Neural-network predictions for materials that may not exist (not first-principles results):

Calculations on La2NiP7Sr2Ta2 (Immm, no. 71) with ML-GGA-PBEsol yield a magnetic moment per atom of 0.00 μB per atom.
With ML-r²SCAN, we obtain for Fe4Si2TiV (P4/mmm, no. 123) a magnetic moment per atom of 0.00 μB per atom.
Calculations on Ni(ClO4)2 (nickel perchlorate) (R-3, no. 148) with ML-r2SCAN+rVV10 yield a magnetic moment per atom of 0.18 μB per atom.
With ML-HSE06+D3, we obtain for As2Bi2PtRb2S10 (C2/c, no. 15) a magnetic moment per atom of 0.00 μB per atom.